Surrogate-model predictions for real and hypothetical materials (not simulated directly).

We ran ML-r2SCAN+rVV10 on bilayer YCl3 (remark: this method failed a lab check) and found that its interfacial work of separation is 0.149 J m-2.

We ran ML-r2SCAN+rVV10 on double-layer NbTe$_{2}$Br$_{2}$ (remark: this method failed a lab check) and found that its interfacial work of separation is 0.239 J m-2.

We ran ML-r2SCAN+rVV10 on double-layer AlGaSe$_{3}$ (remark: this method failed a lab check) and found that its interfacial work of separation is 0.248 J m-2.

When double-layer Br$_{2}$S$_{2}$O$_{9}$ is calculated with ML-r2SCAN+rVV10 (remark: this method failed a lab check), the interfacial work of separation is 0.227 J m-2.

When double-layer Os$_{6}$LiTe$_{6}$ is calculated with ML-r2SCAN+rVV10 (remark: this method failed a lab check), the interfacial work of separation is 0.411 J m-2.

We ran ML-r2SCAN+rVV10 on bilayer Mn2NiS4 (remark: this method failed a lab check) and found that its interfacial work of separation is 0.451 J m-2.

When bilayer NbPdS5 is calculated with ML-r2SCAN+rVV10 (remark: this method failed a lab check), the interfacial work of separation is 0.346 J m-2.

We ran ML-r2SCAN+rVV10 on double-layer CuC$_{2}$S$_{2}$O$_{6}$F$_{6}$ (remark: this method failed a lab check) and found that its interfacial work of separation is 0.162 J m-2.

We ran ML-r2SCAN+rVV10 on double-layer Tl$_{2}$Se$_{5}$ (remark: this method failed a lab check) and found that its interfacial work of separation is 0.366 J m-2.

When bilayer RuI2 is calculated with ML-r2SCAN+rVV10 (remark: this method failed a lab check), the interfacial work of separation is 0.264 J m-2.

We ran ML-r2SCAN+rVV10 on double-layer SiP (remark: this method failed a lab check) and found that its interfacial work of separation is 0.255 J m-2.

When double-layer Bi$_{2}$Te$_{2}$S is calculated with ML-r2SCAN+rVV10 (remark: this method failed a lab check), the interfacial work of separation is 0.289 J m-2.

When bilayer Ag2WS4 is calculated with ML-r2SCAN+rVV10 (remark: this method failed a lab check), the interfacial work of separation is 0.232 J m-2.

When bilayer MgAsSe3 is calculated with ML-r2SCAN+rVV10 (remark: this method failed a lab check), the interfacial work of separation is 0.242 J m-2.

When bilayer SrCl2 is calculated with ML-r2SCAN+rVV10 (remark: this method failed a lab check), the interfacial work of separation is 0.266 J m-2.